crystal	functional	electron barrier [eV]
Pt(111) on an ilmenite-type ZnTiO₃(0001) substrate	ML-r2SCAN+rVV10 with HSE06 band edges	2.93
Cu(001) on a SnO2-terminated cubic perovskite-type BaSnO₃(001) substrate	ML-r2SCAN+rVV10 with HSE06 band edges	-0.05
Al₃Sc(111) on a SrO-terminated cubic perovskite-type SrTiO₃(001) substrate	ML-r2SCAN+rVV10 with HSE06 band edges	0.16
Tl(0001) on a SiC(110) (zinc blende type) substrate	ML-r2SCAN+rVV10 with HSE06 band edges	0.57
Rh(001) on Ga2O3(010) (β-gallia structure)	ML-r2SCAN+rVV10 with HSE06 band edges	1.32
Cu3Au(111) on WO3(001) (monoclinic tungsten trioxide structure)	ML-r2SCAN+rVV10 with HSE06 band edges	0.27
Zn(0001) on SnO2-ended BaSnO3(001) (cubic perovskite structure)	ML-r2SCAN+rVV10 with HSE06 band edges	-0.11
Cr(110) on LaGaO3(120) (orthorhombic perovskite structure)	ML-r2SCAN+rVV10 with HSE06 band edges	1.78
NiAl(110) on a TiO₂(101) (rutile type) substrate	ML-r2SCAN+rVV10 with HSE06 band edges	0.39
Sn(100) on an olivine-type BeAl₂O₄(101) substrate	ML-r2SCAN+rVV10 with HSE06 band edges	4.57
Au(001) on GeO2(0001) (quartz structure)	ML-r2SCAN+rVV10 with HSE06 band edges	0.61
Pt3Sn(111) on B2O3(01−11) (trigonal boria structure)	ML-r2SCAN+rVV10 with HSE06 band edges	3.78